Estimated by a model fitted to DFT

{"formula": "InGaZnO4", "sg": "P2/m", "case": "vanadium interstitial paired with Zr incorporated on the Zn sublattice, modeled as an ordered alloy", "xc": "ML-HSE06", "remark": "shallow levels aren't counted", "transition level above valence band (+3/+2) [eV]": 2.08}
{"formula": "4H-SiC", "sg": "P63mc", "case": "N on C's site next to Sr on C's site", "xc": "ML-HSE06", "remark": "shallow levels aren't counted", "+3/+2 charge-state transition energy above the VBM [eV]": 0.51}
{"formula": "cassiterite (SnO2)", "case": "I_O-Nb_Sn complex", "xc": "estimated HSE06", "remark": "shallow levels aren't counted", "transition level above valence band (+4/+2) [eV]": 0.2}
{"formula": "cubic Y2O3", "case": "C on the O sublattice with Te on the O sublattice as its nearest neighbour", "xc": "ML-HSE06", "remark": "shallow levels aren't counted", "energy of the +1/0 transition above the valence band top [eV]": 3.08}
{"formula": "monoclinic hafnia", "sg": "P2_1/c", "case": "complex of the vanadium interstitial and Ba replacing Hf", "xc": "ML-estimated HSE06", "remark": "shallow levels aren't counted", "triple acceptor level (3-/2-) above Ev [eV]": 5.33}
{"formula": "diamond cubic Si", "sg": "Fd-3m", "case": "nearest-neighbor pair of an extra, interstitial N atom and a Co_i interstitial", "xc": "ML-HSE06", "remark": "shallow levels aren't counted", "thermodynamic charge transition level (+1/0) from the valence band [eV]": 0.19}
{"formula": "wurtzite AlN", "case": "substitutional arsenic on the nitrogen sublattice next to a scandium atom occupying an aluminum site", "xc": "ML-predicted HSE06", "remark": "shallow levels aren't counted", "+1/0 level, VBM-referenced [eV]": 1.46}
{"formula": "zinc-blende GaAs", "case": "Ba atom occupying a Ga site paired with Cl replacing an As atom", "xc": "estimated HSE06", "remark": "shallow levels aren't counted", "+1/-1 ionization level above the VBM [eV]": 1.22}
{"formula": "CaF2", "sg": "Fm-3m", "case": "Cl on F's site next to Li on Ca's site", "xc": "estimated HSE06", "remark": "shallow levels aren't counted", "position of the +3/+2 level above the VBM [eV]": 0.72}
{"formula": "quartz-type GeO2", "case": "nearest-neighbour pair of a single Cl atom replacing O and Y occupying one Ge site", "xc": "ML-estimated HSE06", "remark": "shallow levels aren't counted", "+1/0 level, VBM-referenced [eV]": 1.37}
{"formula": "monoclinic ZrO2", "case": "complex of one O atom in place of a host Zr atom and substitutional Li on the Zr site at nearest-neighbour separation", "xc": "ML-HSE06", "remark": "shallow levels aren't counted", "ε(-3/-4) − E_V [eV]": 3.81}
{"formula": "SiGe, ordered as zinc blende (the real alloy is random)", "case": "nearest-neighbor pair of Ru on the Si site and Ga replacing a Ge atom", "xc": "surrogate HSE06", "remark": "shallow levels aren't counted", "transition level for +1/0 relative to the VBM [eV]": 0.53}